Machine-learning estimates, not calculations

We ran ML-predicted r2SCAN+rVV10 on fcc Pt(110) on top of hexagonal PdTe(10-10) and found that its W_sep is 2.43 J/m^2.

We ran ML-predicted r2SCAN+rVV10 on hexagonal BaNiO3(10-10) on top of cubic GaN(111)A and found that its W_sep is 1.38 J/m^2.